Rough figures, taken from calculations and perturbed at random

Formula, Symmetry, Case, Theory, Remark, Result
hexagonal La2O3, -, Hf_La-Hf_La complex, approximate HSE06, -, association energy for Hf_La(-1) + Hf_La(-1) → Hf_La–Hf_La(-2) 0.07 eV
monoclinic HfO2, -, nearest-neighbour pair of a single Zr atom replacing Hf and the Sn-on-Hf substitution, approximate HSE06, -, fixed-charge binding energy for Sn_Hf(0) + Zr_Hf(0) → Sn_Hf–Zr_Hf(0) 0.28 eV
baddeleyite (ZrO2), -, Y_Zr-Y_Zr complex, approximate HSE06, -, neutral complex dissociation energy 1.43 eV
bixbyite In2O3, -, O at an interstitial site in the first coordination shell of Sn at a site normally held by In, approximate HSE06, -, binding energy (positive if they attract) (Fermi level at mid-gap) 0.23 eV
4H-SiC, -, C interstitial immediately neighbouring an interstitial N atom, approximate HSE06, N_i can rearrange into a lower defect, binding energy evaluated at the conduction band's bottom 1.83 eV
cubic BN, -, 1NN complex of a single Si atom replacing B with C on the N sublattice, approximate HSE06, -, binding energy (positive if they attract) (C_N(-1) + Si_B(+1) → C_N–Si_B(0)) 0.98 eV
wurtzite GaN, P63mc, single H interstitial paired with Sn substituting for Ga at nearest-neighbour distance, approximate HSE06, -, binding energy evaluated at mid-gap -0.52 eV
zincite (ZnO), -, Cl_O-V_O complex, approximate HSE06, -, binding energy (positive if they attract) (Cl_O(+1) + v_O(0) → Cl_O–v_O(+1)) 0.39 eV